At the ML-r²SCAN with HSE06's shift level, glassy As$_{5}$S$_{47}$Sb$_{8}$Te$_{40}$ (remark: a learned potential made the glass; this method failed a lab check) shows an estimated Tauc gap of 0.8 eV.

According to ML-r²SCAN+rVV10, ordered CuSi$_{0.25}$Sn$_{0.5}$Ge$_{0.25}$N$_{2}$ (#4) has an estimated band gap of 0.0 eV.

According to an ML model of a learned potential, glassy Al$_{0.54}$Si$_{0.46}$O$_{x}$N$_{y}$ (N/(N+O) = 0.16) has a density of 2.7 g/cm³.

According to ML-r²SCAN+rVV10 with HSE06 band edges, Na$_{2}$Se(111) [Fm-3m] covered by GeSe(001) [Pnma] has a valence offset (film less substrate) of 0.6 eV.